Approximate values from a learned model for possibly hypothetical materials (not calculations):

Within ML-r2SCAN, one cobalt and one manganese atom with their lattice sites swapped in Mn2CoIn in No. 44 (charge: 0) is found to have a defect formation energy E_form of a closely spaced antisite pair of 0.15 eV.
Si(001) covered by ScRh3, with Er segregated at the interface was studied in ML-r2SCAN with HSE06 band edges (remark: this method failed a lab check; 4f levels left out), where its n-type Schottky barrier equals 0.44 eV.
ordered ZnSn0.5Ge0.5N2 in No. 82 was studied in ML-GW (G₀W₀@r2SCAN), where its estimated band gap equals 1.99 eV.
N on O's site in Ru2WO6 in P321 was studied in ML-r2SCAN with HSE06 band edges (remark: further charges may be stable), where its (1+/0) level relative to the valence band maximum equals 0.38 eV.
CoPd9Mg2 in No. 123 was studied in ML-r2SCAN, where its formation energy per atom equals -0.31 eV/atom.
Within ML-HSE06, B replacing Se (B_{Se}) in silver bismuth diselenide in No. 166 (remark: further charges may be stable) is found to have a (0/1-) level relative to the valence band maximum of 0.11 eV.
the (101) La28C6N11 surface in No. 1 was studied in ML-r2SCAN, where its workfunction equals 2.59 eV.
amorphous Sn0.7Ta0.3O2.15 on Si was studied in ML-r2SCAN with hybrid band edges (remark: a learned potential made the glass; this method failed a lab check), where its electron tunneling barrier equals -0.51 eV.
Within ML-r2SCAN+rVV10, Rb2Se3 in No. 36 (300 K) is found to have a phonon thermal conductivity of the isotopically pure crystal of 0.69 W m-1 K-1.
Na4NiSc12H4(BH4) in R3m was studied in ML-r2SCAN+rVV10, where its estimated band gap equals 0.00 eV.
Ag3Ba3CuZnSn2SiSe12 in P1 was studied in ML-HSE06, where its estimated band gap equals 1.71 eV.
Within ML-r2SCAN, Hf7N8 in No. 225 is found to have an unscreened plasma frequency of 5.42 eV.
Within ML-r2SCAN, the (110) LiAl2VAs4 surface in No. 121 is found to have an ionisation energy of 5.24 eV.
Within ML-r2SCAN+rVV10, (Ta2O5)0.524(GeO2)0.387(Nb2O5)0.048(Y2O3)0.04 glass (remark: a learned potential made the glass) is found to have a Young's modulus E of 83 GPa.
Ia-3 Sc2O3(110) contacted by I4/m Ti5Se4(100) was studied in ML-r2SCAN+rVV10 with HSE06 band edges (remark: this method failed a lab check), where its n-type Schottky barrier equals 1.43 eV.
Within ML-r2SCAN+U, Mg2CrO4 in No. 141 is found to have an estimated band gap of 1.45 eV.
C2F6Os4S in No. 2 was studied in ML-r2SCAN+rVV10, where its estimated band gap equals 0.89 eV.
Within ML-r2SCAN, SnAl7S8 in No. 216 is found to have a compression modulus of 45.6 GPa.
Rb2AgLuF6 in No. 87 was studied in ML-r2SCAN, where its high-frequency relative permittivity equals 2.27.
A S-on-Te antisite (S_{Te}) in Na2Cd5Te4S4 in No. 44 was studied in ML-HSE06 (remark: further charges may be stable), where its (0/1-) level relative to the valence band maximum equals 1.23 eV.
Sr and Ba on each other's sites in BaSrGaAl in Cm (charge: 0) was studied in ML-r2SCAN, where its defect formation energy E_form of a closely spaced antisite pair equals -0.04 eV.
K in Ta at 600 K was studied in ML-r2SCAN, where its free energy of solute segregation to grain boundaries equals -1.77 eV.
Within ML-r2SCAN, SiGe(110) covered by Sc2Pt is found to have an interfacial energy of -0.07 J/m².
Ag2GeS3 in No. 169 was studied in ML-r2SCAN, where its rigidity modulus equals 15.0 GPa.
The (100) surface of Eu2MgMnI8 in P2/c was studied in ML-r2SCAN+rVV10, where its ionisation energy equals 4.38 eV.
Within an ML model of the study of adsorption in HSE06+D4 (starting from r2SCAN+rVV10's structures), the (122) CoIn5(BO3)6 surface in No. 2 is found to have an adsorption energy of hydrogen from HSE06 with the D4 dispersion correction of -1.67 eV.
Hf3Rh2Pd3 in No. 189 was studied in ML-r2SCAN, where its estimated band gap equals 0.00 eV.
ordered Ba1.5Ca0.5Zn in No. 99 was studied in ML-r2SCAN+rVV10, where its compression modulus equals 17.3 GPa.
Within ML-DD-r2SCANH, Li2Ca2Al2Cd3N6 in Pc is found to have an estimated band gap of 2.49 eV.
amorphous In48Se52 was studied in ML-r2SCAN with HSE06's shift (remark: a learned potential made the glass; this method failed a lab check), where its estimated band gap energy by the Tauc method equals 0.90 eV.
Pt3Tl in No. 139 was studied in ML-r2SCAN, where its rigidity modulus equals 43.0 GPa.
LaHfZr3ScSn4Pt5 in No. 115 was studied in ML-r2SCAN, where its formation energy per atom equals -1.11 eV/atom.